Surrogate-model predictions

{"formula": "I4/mcm Ta2B(101) on Cmcm Zr3AlN(001)", "xc": "ML-predicted r2SCAN+rVV10", "work of separation [J/m²]": 3.69}
{"formula": "P-6m2 TaN(11-20) on Fm-3m SrCl2(110)", "xc": "ML-predicted r2SCAN+rVV10", "remark": "this method failed a lab check: work of separation", "work of separation [J/m²]": 1.15}